Task: estimate the ML-r2SCAN+rVV10 result for tetragonal Au3 Hf3 Sn2 Zn3 (space group P4_2/mmc).
Answer: bulk modulus K 130 GPa

Task: estimate the ML-r2SCAN+rVV10 result for rhombohedral Bi2 Cd1 Cl12 Fr4 (space group R-3m).
Answer: shear modulus G 10 GPa

Task: estimate the ML-DFT-r2SCAN result for cubic Bi3 Gd1 O6 (space group Ia-3).
Answer: formation energy from the elements -1.8 eV per atom

Q: What does ML-DFT-r2SCAN give for monoclinic As3 P1 Ru2 (space group Pm) (remark: without LO-TO splitting)?
A: The top zone-centre optical mode is 412 cm⁻¹.

Q: What does ML-r2SCAN+rVV10 give for orthorhombic Cu2 F12 S1 Se12 (space group Aea2)?
A: The formation energy from the elements is -1.1 eV per atom.

Q: What does ML-HSE06+SOC give for the junction between Zn0.5Cd0.375Mg0.125S and Ge0.5Si0.5 on Ge(110) (remark: this method failed a lab check)?
A: The valence band offset of Zn0.5Cd0.375Mg0.125S with respect to Si0.5Ge0.5 is -1.9 eV.

Q: What does ML-r2SCAN with HSE06 band edges give for Sb_Ge in monoclinic Cu2 Ge1 Hg1 S3 Se1 (space group Cm) (remark: further charges may be stable)?
A: The ε(+1/0) − Ev is 0.9 eV.

Q: What does ML-r2SCAN with HSE06 band edges give for V_Cu in monoclinic As1 Cu4 K1 S4 (space group P2_1) (remark: further charges may be stable)?
A: The ε(0/-1) − Ev is 0.1 eV.

Task: estimate the ML-r2SCAN+rVV10 result for non-crystalline In0.49Sn0.33W0.18Ox (remark: a learned potential made the glass).
Answer: density (d) 6.8 g/cm³

Task: estimate the ML-DFT-r2SCAN result for cubic In2 N1 Zn6 (space group Fm-3m) (remark: without LO-TO splitting).
Answer: top zone-centre optical mode 429 cm⁻¹

Task: estimate the ML-r2SCAN with HSE06 band edges result for interstitial Li in LiInSe2 (space group I-42d) (in the growth that favours it most) (remark: further charges may be stable).
Answer: ΔHf (EF = E_VBM + Eg/2) -0.1 eV

Task: estimate the ML-r2SCAN+rVV10 result for triclinic Ag2 H4 N1 O15 P7 Tl6 (space group P-1).
Answer: me* 1.1 m_0

Q: What does ML-r2SCAN+rVV10 on a learned potential's paths give for Vac_Se migration in trigonal Se2 V1 (space group P-3m1) (path: the easiest)?
A: The diffusion barrier is 1.1 eV.

Task: estimate the ML-r2SCAN+rVV10 result for amorphous Co3Se97 (remark: a learned potential made the glass).
Answer: energy of formation ΔEf 0.1 eV per atom

Q: What does ML-DFT-r2SCAN give for a (211)-oriented surface of cubic Cr1 Mo3 (space group Fm-3m)?
A: The work function φ is 4.0 eV.

Q: What does ML-DFT-HSE06 give for tetragonal Bi2 Te1 Ti9 (space group P4/mmm)?
A: The estimated E_gap is 0.0 eV.

Q: What does ML-DFT-r2SCAN give for amorphous As41Y30La23Ti6 oxynitride with 27% N (remark: a learned potential made the glass)?
A: The per-atom formation energy is -2.5 eV per atom.

Task: estimate the ML-DFT-HSE06 result for K_Ba in tetragonal Ba1 La2 O7 Sc2 (space group P4_2/mnm) (remark: further charges may be stable).
Answer: ε(+1/0) − Ev 0.3 eV

Q: What does ML-DFT-PBEsol give for a (20-1)-oriented surface of monoclinic Cs2 Hf7 O15 (space group C2/m)?
A: The E_vac − E_VBM is 5.4 eV.

Q: What does ML-DFT-r2SCAN give for the amorphous SiO2/HfO2 interface modified by an oxide layer of 50 at.% Be and 50 at.% Pm on a cation basis (remark: a learned potential made the glass; this method failed a lab check; the HfO2 is largely crystalline)?
A: The threshold voltage shift is -0.29 V.

Task: estimate the ML-DFT-r2SCAN result for Zn and Pd on each other's sites in Tl3Zn2PdF9 (space group P-3m1) (charge: 0).
Answer: formation energy of a close antisite pair 0.5 eV

Task: estimate the ML-DFT-HSE06 result for trigonal La1 O6 Rh1 Te1 (space group P-31c).
Answer: estimated E_gap 4.0 eV

Task: estimate the ML-r2SCAN+rVV10 with HSE06 band edges result for a cubic TiRu(100)/hexagonal yttrium fluorosulfide (0001) stack (remark: this method failed a lab check).
Answer: φBn 0.7 eV

Task: estimate the ML-DFT-r2SCAN result for tetragonal H8 Mn1 Rb3 (space group I-42m).
Answer: me* 2.0 m_0

Q: What does ML-r2SCAN+rVV10 give for the nickel(111)–Ru-ended caesium chloride-structured ruthenium monosilicide (111) interface (remark: this method failed a lab check)?
A: The work of separation (WoS) is 3.8 J/m^2.

Task: estimate the ML-r2SCAN with HSE06 band edges result for N_Sb in rhombohedral B2 Ba1 O7 Sb2 (space group R32) (remark: further charges may be stable).
Answer: ε(0/-1) − Ev 2.4 eV

Task: estimate the ML-DFT-r2SCAN result for triclinic Ca6 Mg1 Se8 Zn1 (space group P-1).
Answer: r2SCAN electronic dielectric constant 5.5

Task: estimate the ML-r2SCAN+rVV10 result for hexagonal Ir3 P2 Pt2 (space group P6_3/mmc).
Answer: formation energy from the elements -0.3 eV per atom

Q: What does ML-DFT-HSE06 give for rhombohedral Br5 I3 Rb8 (space group R-3m)?
A: The estimated E_gap is 5.0 eV.

Q: What does ML-r2SCAN+rVV10 with HSE06 band edges give for Y_Sb in monoclinic Sb7 Te12 Y1 (space group C2/m) (in the growth that favours it most) (remark: further charges may be stable)?
A: The ΔHf (EF = E_VBM + Eg/2) is 0.0 eV.

Q: What does ML-DFT-r2SCAN give for amorphous Ti35Zr25Pb21Bi19 oxide (remark: a learned potential made the glass)?
A: The εs is 25.

Task: estimate the ML-DFT-r2SCAN result for monoclinic Al2 Ge1 N6 Zn2 Zr1 (space group Cc).
Answer: mh 1.9 m_0